Calculated results with some random noise added

With approximate r2SCAN, we obtain for N on interstitial sites in the -3 charge state in tetragonal ZrO2 (remark: With this defect the whole of the smaller supercell can distort from the tetragonal structure, and fall in r2SCAN by 1.6 eV; The lowest form's or the saddle's largest moves, in the smaller cell and then in HSE06, add up to over 0.8 Å, so HSE06's value is less sure) an energy barrier for diffusion (excluding formation) (in all three dimensions) of 1.12 eV.
With approximate r2SCAN, we obtain for the +1 state of diffusing Al interstitials in BN (zinc-blende) (remark: At the highest saddle the closed shell isn't the lowest electronic state) a migration barrier (in all three dimensions) of 4.33 eV.
Calculations on diffusing C interstitials in the +2 charge state in rutile GeO2 with approximate r2SCAN yield a long-range migration barrier (in all three dimensions) of 2.98 eV.
With approximate HSE06, we obtain for Ga_int^+1 in WSe2 (space group P63/mmc) (bulk 2H) (remark: r2SCAN's barrier changed by -0.13 eV from the smaller supercell to the larger, so it may not be converged in the cell's size) a migration barrier (within the (0 0 1) plane) of 1.54 eV.